Machine-learning estimates for materials that may not exist.

With ML-r2SCAN+rVV10, we obtain for a film of Pt (110) on tetragonal GeO2 (100) (remark: this method failed a lab check) a work of separation per unit area of 0.93 J m-2.
Calculations on a film of PdTe2 (0001) on BiF3 (010) with ML-r2SCAN+rVV10 (remark: this method failed a lab check) yield a work of separation per unit area of 0.29 J m-2.
Calculations on a film of Pt (110) on InS (101) with ML-r2SCAN+rVV10 (remark: this method failed a lab check) yield a work of separation per unit area of 2.48 J m-2.
With ML-r2SCAN+rVV10, we obtain for a film of NaH (100) on WO3 (001) (remark: this method failed a lab check) a work of separation per unit area of 0.37 J m-2.
Calculations on a film of Ar (110) on SrMoO4 (001) with ML-r2SCAN+rVV10 (remark: this method failed a lab check) yield a work of separation per unit area of 0.20 J m-2.
With ML-r2SCAN+rVV10, we obtain for a film of Se (10-10) on Cs2HgO2 (101), lattice match 2 (remark: this method failed a lab check) a work of separation per unit area of 0.24 J m-2.
With ML-r2SCAN+rVV10, we obtain for a film of PbTe (110) on TiW (111) [bcc (111)] (remark: this method failed a lab check) a work of separation per unit area of 2.64 J m-2.
Calculations on a film of LiZnP (110) on GeSb2Te4 (0001) with ML-r2SCAN+rVV10 (remark: this method failed a lab check) yield a work of separation per unit area of 0.38 J m-2.
Calculations on a film of Ti (0001) on SnO (001) with ML-r2SCAN+rVV10 (remark: this method failed a lab check) yield a work of separation per unit area of 1.70 J m-2.
With ML-r2SCAN+rVV10, we obtain for a film of Ni3Se2 (01-12) on Al4C3 (0001) (remark: this method failed a lab check) a work of separation per unit area of 0.76 J m-2.
With ML-r2SCAN+rVV10, we obtain for a film of ε-GaSe (0001) on ZnSb2O6 (101) (remark: this method failed a lab check) a work of separation per unit area of 0.32 J m-2.
Calculations on a film of CuTe (001) on MoSe2 (0001) with ML-r2SCAN+rVV10 (remark: this method failed a lab check) yield a work of separation per unit area of 0.29 J m-2.
Calculations on a film of BaF2 (110) on tetragonal NiS (101) with ML-r2SCAN+rVV10 (remark: this method failed a lab check) yield a work of separation per unit area of 0.53 J m-2.
With ML-r2SCAN+rVV10, we obtain for a film of LaYO3 (001) on YOF (0001) (remark: this method failed a lab check) a work of separation per unit area of 1.29 J m-2.
With ML-r2SCAN+rVV10, we obtain for a film of Co2Si (001) on hexagonal CdSe (11-20) (remark: this method failed a lab check) a work of separation per unit area of 1.45 J m-2.
With ML-r2SCAN+rVV10, we obtain for a film of trigonal Si3N4 (10-10) on PbS (100) (remark: this method failed a lab check) a work of separation per unit area of 1.48 J m-2.